According to ML-DFT-r2SCAN, Mn6CoGe (space group R-3m) has a formation energy per atom of -0.08 eV per atom. According to ML-r²SCAN+rVV10, V2AgNOF15 (space group Pm) has an estimated band gap Eg of 0.88 eV. At the ML-DFT-r2SCAN level, Cu2GeO5 (space group P1) shows an intrinsic resistivity at 300 K of 68 uOhm cm. According to ML-r²SCAN with HSE06 band edges, Sn4As3 on GaP(110) (remark: this method failed a lab check) has an electron injection barrier of 1.31 eV.